Surrogate-model predictions

[surrogate DFT-HSE06] rhombohedral LaAlO3 (R-3c), Be on La's site next to Ga on Al's site: association energy for (Be_La-Ga_Al)••• from Be_La•• + Ga_Al• (energy released on pairing) = 0.17 eV
[estimated DFT-HSE06] tetragonal SrTiO3 (I4/mcm), F on O's site next to Ge on Ti's site: association energy for neutral defects (energy released on pairing) = -0.09 eV
[ML-estimated DFT-HSE06] monoclinic HfO2 (P21/c), B on Hf's site next to Ca on Hf's site: association energy for (B_Hf-Ca_Hf)′′′ from B_Hf′ + Ca_Hf′′ (energy released on pairing) = 0.22 eV
[estimated DFT-HSE06] w-aluminum nitride, Zr_Al–As_N pair: association energy for (As_N-Zr_Al)• from As_N× + Zr_Al• (energy released on pairing) = 0.13 eV